# A fitted model's guesses for known or invented materials

With ML-r²SCAN, we obtain for Tb₂Zn₂Sn₄H₁₂O₁₅ (No. 4) a hole eff. mass of 4.1 m₀.
With ML-HSE, we obtain for Sb2S3 (Pnma) an estimated band gap Eg of 1.76 eV.
Calculations on a W₅Si₃ contact on Ge (001) with ML-r²SCAN yield a specific interface energy γi of 1.50 J m-2.
Calculations on cubic CoGa (110)/tetragonal InGaAs₂ (001) [zincblende (100)] with ML-r2SCAN+rVV10 (remark: this method failed a lab check) yield a work of interfacial separation of 1.47 J m-2.
With ML-r²SCAN, we obtain for KNa(OH)₂ (No. 140) an elastic shear modulus of 18.5 GPa.
With ML-r²SCAN, we obtain for a (110) slab of Mg₁₂Zn₃CdSe₁₆ (No. 217) a surface energy of 0.53 J m-2.
With ML-r2SCAN+rVV10, we obtain for CaMnCd₄AsCl₉ (No. 5) an estimated band gap Eg of 2.12 eV.
With ML-r2SCAN+rVV10 with HSE06 band edges, we obtain for orthorhombic Cd₂GeAs₄ (100) covered by cubic Al (111) (remark: this method failed a lab check) a ΦBn of 0.53 eV.